These calculated values have been blurred a little, so none is exact

{"compound": "wurtzite GaN", "space_group": "P63mc", "system": "Cd on Ga's site next to interstitial Ga", "method": "approximate HSE", "association energy (n-type limit, E_F = E_c, positive if bound) [eV]": 0.94}
{"compound": "alpha-alumina", "system": "N_O–Zn_Al pair", "method": "approximate HSE", "remark": "N_O–Zn_Al(+4) may not be converged", "association energy (N_O^+3 + Zn_Al^+1 -> (N_O-Zn_Al)^+4, positive if bound) [eV]": 1}